According to ML-r2SCAN+rVV10, a-(ZrO2)0.69(TiO2)0.22(HfO2)0.09 (remark: a learned potential made the glass) has a formation energy per atom (E_form) of -3.60 eV/atom. At the ML-r²SCAN level, the (10-12) facet of Sc2SbS in P63/mmc shows a γ_surf of 0.93 J m-2. According to ML-r2SCAN with HSE06's shift, amorphous Sn23As15Sb22Te40 (remark: a learned potential made the glass; this method failed a lab check) has a predicted Tauc bandgap Eg of 0.35 eV. At the ML-r²SCAN level, the (110) facet of Rh3Bi4AcO12 in Pnma shows a γ_surf of 1.05 J m-2. According to ML-DD-RSH-CAM with spin-orbit coupling, Cs6WAs4 in P-43m has a predicted energy gap of 1.72 eV. At the ML-r²SCAN level, amorphous SiO2/HfO2 with a mixed-oxide dipole layer (50% Ca, 50% Nd) (remark: a learned potential made the glass; this method failed a lab check; the HfO2 is largely crystalline) shows a ΔVT of -0.762 V. According to ML-r²SCAN, the (110) surface of Bi5Se6 in C2/m has a work function Φ of 4.14 eV. At the ML-r2SCAN+rVV10 level, Mo6H4BF3N2S in P-1 shows a shear elastic modulus of 25.6 GPa. At the ML-r²SCAN level, the interface between Zr2Ni and ZnO(10-10) shows an interfacial energy γ of -4.21 J m-2. At the ML-r2SCANh level, Al2Cu2TeS3 in C2 shows a formation enthalpy of -0.84 eV/atom. At the ML-HSE level, the (12-1) surface of FeGe4P4 in P1 (from the bulk band edges) shows an ionization potential of 5.60 eV. At the ML-r²SCAN level, GaPr2Ca in Cmcm shows an intraband plasma frequency of 1.98 eV. At the ML-r²SCAN level, the (103) surface of TiPt in P4/nmm shows a γ_surf of 1.87 J m-2. At the ML-r²SCAN level, Bi3Ru2Zr3 in P63/mcm shows an intraband plasma frequency of 2.49 eV. At the ML-r2SCAN+rVV10 level, CaSr2Sb2 in P41212 shows a K0 of 32.7 GPa. According to ML-r2SCAN with HSE06 band edges, the interface between CuAl and AlGaN2(10-10) (remark: this method failed a lab check) has an electron barrier height of 1.77 eV.